Rough figures, taken from calculations and perturbed at random.

We consider a cubic MgAu (100) contact to orthorhombic LaOS (111) (remark: this method failed a lab check: a barrier's change between two metals on one substrate), for which the approximate r2SCAN+rVV10 with HSE06 band edges n-type SBH is 0.34 eV.
System: AlN (000-1) covered by NbZn<sub>3</sub> (remark: this method failed its lab check); functional: approximate r2SCAN with HSE06 band edges; n-type SBH: 3.7 eV.
The n-type SBH for P6/mmm SrAg5(10-10) on I4/mmm Bi2O2Se(112) (remark: this method failed a lab check: a barrier's change between two metals on one substrate), according to approximate r2SCAN+rVV10 with HSE06 band edges, is about -0.12 eV.
With approximate r2SCAN with HSE06 band edges, the n-type SBH for AlN (0001) covered by YB<sub>12</sub> (remark: this method failed its lab check) is about 3.8 eV.
Using approximate r2SCAN+rVV10 with HSE06 band edges, we find that the n-type SBH for monolayer GaS supported on Ru (11-20) (remark: this method failed a lab check: a barrier's change between two contacts, against spectra) is about 0.93 eV.
The value we adopt for the approximate r2SCAN with HSE06 band edges n-type SBH of Au on Ge(110) is 0.9 eV.
The approximate r2SCAN+rVV10 with HSE06 band edges data give the n-type SBH for the Re (0001)–CaO (110) interface as 2.3 eV.
The approximate r2SCAN+rVV10 with HSE06 band edges data give the n-type SBH for a rhombohedral PtCoO<sub>2</sub> (0001) contact to cubic Rb<sub>2</sub>PbCl<sub>6</sub> (111) (remark: this method failed a lab check: a barrier's change between two metals on one substrate) as -0.21 eV.
Approximate r2SCAN+rVV10 with HSE06 band edges puts the n-type SBH for Pm-3m TmAu(100) on Immm Na2PtO2(001) (remark: this method failed a lab check: a barrier's change between two metals on one substrate; 4f levels left out) at 1.6 eV.
Approximate r2SCAN with HSE06 band edges | Zr5Si3 on Si(111), with segregated Au (remark: this method failed its lab check) | n-type SBH | 0.4 eV
For ZnO (000-1) covered by MgCu<sub>2</sub> (remark: this method failed its lab check), we find the approximate r2SCAN with HSE06 band edges n-type SBH to be 0.3 eV.
For a cubic NbO (100) contact to tetragonal MgF<sub>2</sub> (100) (remark: this method failed a lab check: a barrier's change between two metals on one substrate), we find the approximate r2SCAN+rVV10 with HSE06 band edges n-type SBH to be 1.7 eV.
The approximate r2SCAN with hybrid band edges conduction-edge offset (Nb<sub>0.9</sub>Si<sub>0.1</sub>O<sub>2.45</sub> minus 4H-SiC) for an a-Nb<sub>0.9</sub>Si<sub>0.1</sub>O<sub>2.45</sub> gate dielectric on 4H-SiC (remark: a learned potential made the glass; this method failed a lab check: barrier for electrons) is about -0.20 eV.
Turning to F-terminated diamond (100) covered by TiB<sub>2</sub> (remark: this method failed its lab check), the approximate r2SCAN with HSE06 band edges n-type SBH amounts to 0.37 eV.
